{"formula": "vanadium nitride (100) contact to hafnium disulfide monolayer", "xc": "ML-r2SCAN+rVV10 with HSE06 band edges", "remark": "this method failed a lab check", "Schottky barrier height for electrons [eV]": 0.26}
{"formula": "YbAgMgF6", "sg": "P4_2nm", "xc": "ML-r2SCAN meta-GGA", "electron effective mass [m_0]": 48}
{"formula": "MoRh", "sg": "Pmma", "case": "interchange of one Mo atom and one Rh atom, charge: 0", "xc": "ML-r2SCAN meta-GGA", "formation energy of a close antisite pair [eV]": 0.90}
{"formula": "amorphous aluminum bismuth silicon oxide (Bi/(Al+Bi+Si) = 0.18, Si/(Al+Bi+Si) = 0.18)", "xc": "ML-r2SCAN with HSE06's shift", "remark": "a learned potential made the glass; this method failed a lab check", "estimated Eg (Tauc) [eV]": 4.50}
{"formula": "As2Se3", "sg": "P21/c", "case": "Se on As's site", "xc": "ML-HSE06 hybrid DFT", "remark": "further charges may be stable", "ε(+/0) − Ev [eV]": 0.90}
{"formula": "a-SiO2/a-HfO2 heterostructure with a ternary oxide interlayer of 75 cation% Sc and 25 cation% W", "xc": "ML-r2SCAN meta-GGA", "remark": "a learned potential made the glass; this method failed a lab check; the HfO2 is largely crystalline", "threshold-voltage change (ΔVTH) [V]": -0.123}
{"formula": "orthorhombic Sr3GeO (100)/cubic cesium hexachloroplumbate(IV) (110) junction", "xc": "ML-r2SCAN+rVV10 with HSE06 band edges", "valence band offset ΔEv (positive if lower in Cs2PbCl6) [eV]": 2.49}
{"formula": "amorphous Si-S-Te (33 at.% S and 25 at.% Te, balance Si)", "xc": "ML-r2SCAN+D3", "remark": "a learned potential made the glass", "formation energy per atom [eV atom⁻¹]": -0.27}
{"formula": "barium stannate/Ba0.5Pb0.5TiO3 heterojunction on a (001) BaSn0.5Ge0.5O3 substrate", "xc": "an ML model of a dielectric-dependent hybrid + SOC", "remark": "this method failed a lab check", "conduction band offset ΔEc (positive if lower in BaSnO3) [eV]": 0.41}
{"formula": "Rh2Pt6Au", "sg": "C2/m", "xc": "ML-r2SCAN meta-GGA", "heat of formation [eV atom⁻¹]": 0.02}
{"formula": "Cd4TeSeS2", "sg": "I-42m", "case": "point defect Li_Cd, defect formation energy minimized over growth conditions", "xc": "ML-r2SCAN+rVV10 with HSE06 band edges", "remark": "further charges may be stable", "formation energy (EF = Eg/2) [eV]": 0.54}
{"formula": "amorphous S-Ga-Se (19 at.% Ga and 18 at.% Se, balance S)", "xc": "ML-r2SCAN+D3", "remark": "a learned potential made the glass", "formation energy per atom [eV atom⁻¹]": -0.22}
{"formula": "amorphous Ge-Se-Si-Sb (28 at.% Se, 16 at.% Si and 16 at.% Sb, balance Ge)", "xc": "ML-r2SCAN+D3", "remark": "a learned potential made the glass", "formation energy per atom [eV atom⁻¹]": -0.03}
{"formula": "Bi2Sb2Te3S3", "sg": "R3m", "xc": "ML-r2SCAN and r2SCAN+rVV10", "static dielectric constant κ": 96}
{"formula": "amorphous Se-Ga-Si (7 at.% Ga and 6 at.% Si, balance Se)", "xc": "ML-r2SCAN+D3", "remark": "a learned potential made the glass", "formation energy per atom [eV atom⁻¹]": -0.10}
{"formula": "Na2Te4O9", "sg": "P-1", "xc": "ML-r2SCAN+rVV10", "estimated electronic band gap [eV]": 3.39}